Machine-learning estimates, not calculations

According to ML-predicted HSE06, a nearest-neighbor pair of Hf replacing an Al atom and As in place of one N atom in wurtzite AlN (remark: shallow levels aren't counted) has a location of ε(0/-1) above the valence band edge of 5.12 eV. According to surrogate HSE06, the nearest-neighbour pair of substitutional Hf on the Si site and substitutional As on the N site in β-Si3N4 (space group P63/m) has a binding energy (positive if they attract) (between neutral defects) of -0.11 eV.